Crystal	Theory	Remark	Predicted electronic band gap ignoring tail states [eV]
amorphous Ge18Si13As7Te46Se16	ML-HSE06	a learned potential made the glass	1.58